Estimates, from a fitted model

For each compound: ML-estimated band gap [electron volts]; ML-estimated bulk modulus K [GPa]; ML-estimated total thermal conductivity [W/mK]; ML-estimated enthalpy of formation [eV/atom]
Te1.47RuS0.49 0.57 130 7.4 -0.46
GdIn$_{2.85}$Ga$_{0.15}$S$_{6}$ 1.43 68 1.0 -1.14
KHfGaS$_{4}$ 2.76 27 1.4 -1.48
ordered Na$_{0.5}$Rb$_{2.5}$N 0.79 14 1.1 0.05
Lu0.6Nd0.4VO4 3.58 130 6.3 -3.14
BaIn$_{2}$GeSe$_{6}$ 2.11 34 0.54 -0.95
Dy$_{6}$InGa$_{2}$AgO$_{14}$ 4.05 150 2.0 -3.11
CuSc$_{0.05}$Al$_{0.95}$Te$_{2}$ 2.05 52 3.9 -0.48
AgGa0.3In0.7Te2 1.06 37 1.1 -0.30
Cs$_{2}$MnGe$_{3}$Te$_{8}$ (P2$_{1}$2$_{1}$2$_{1}$) 0.94 15 0.55 -0.48
Er$_{2}$CuSe$_{4}$ 1.10 67 1.3 -1.56
Bi$_{0.94}$As$_{0.06}$P$_{3}$Pb$_{3}$O$_{12}$ 3.77 61 1.1 -2.03
Cu$_{3}$Al$_{0.3}$B$_{1.7}$O$_{6}$ 2.44 100 3.7 -1.73
EuH$_{4}$S$_{1.96}$Si$_{0.04}$NO$_{8}$ 3.36 43 2.4 -1.61
Cd$_{0.99}$Hg$_{0.01}$S 2.37 60 10 -0.77
La6ZrTi2Se6S9 0.87 66 0.8 -2.05
KDy$_{0.3}$W$_{1.7}$O$_{6}$ 3.58 72 1.8 -2.43
Ca5.88Sr0.12FeN5 1.04 90 4.0 -0.96
Sr2As2Se5 (P21) 1.52 32 0.75 -1.09
Cu(PCO)2 1.93 19 4.8 -0.44
Dy$_{0.06}$Y$_{0.94}$AgTe$_{2}$ 1.23 44 0.78 -1.05
Cs$_{2}$SeF$_{6}$ (Fm$\bar{3}$m) 5.04 14 0.69 -2.34
Si(SnO$_{2}$)$_{2}$ (P4$_{2}$/mbc) 2.92 43 2.7 -2.13
Tl$_{2}$Si$_{5}$O$_{11}$ 4.83 73 2.8 -2.72